Predictions of a model fitted to DFT for real and hypothetical materials (not first-principles results)

When Cs6TbDyF12 in I4/mmm is calculated with ML-DFT-r2SCAN, the clamped-ion permittivity ε∞ computed with the r2SCAN functional is 2.15. When the (210) surface of Na2NdScTe4 in P2/m is calculated with ML-r2SCAN+rVV10 (remark: 4f levels left out), the ionization potential is 5.04 eV. We ran ML-DFT-r2SCAN on ordered Hf0.5Ti0.5Al3 in P4/mmm and found that its bare plasma frequency ωpl is 4.66 eV. We ran ML-DFT-r2SCAN on a neutral tantalum vacancy (V_Ta) in TaPd3Au in C2/m (at the Ta-rich extreme) and found that its defect formation energy is 2.23 eV. When CuPdO2 in I4_122 is calculated with ML-GW (G0W0 from r2SCAN), the estimated band-gap energy is 1.44 eV. When the NaY4ReO10(011) surface in P-1 is calculated with ML-DFT-r2SCAN, the ionization potential is 5.79 eV. We ran ML-r2SCAN+rVV10 on the monolayer hafnium disulfide/ruthenium (11-20) interface and found that its unrelaxed W_sep is 2.78 J/m². We ran ML-DFT-r2SCAN on Na2BeSe2 in Ibam and found that its me* is 0.255 m0. When ScInP2 in Pmm2 is calculated with ML-r2SCAN+rVV10, the estimated band-gap energy is 0.13 eV. We ran ML-r2SCAN+U on SrMnO2 in Pmmn (remark: without LO-TO splitting) and found that its highest phonon wavenumber at q = 0 (without LO–TO splitting) is 502 1/cm. We ran ML-r2SCAN with HSE06 band edges on a ZrIr2 contact to silicon (110), with Se segregation (remark: this method failed a lab check) and found that its Ec − EF at the interface is 0.40 eV. We ran ML-r2SCAN+U+rVV10 on Na4YNi10O13 in R-3m and found that its shear elastic modulus is 82 GPa.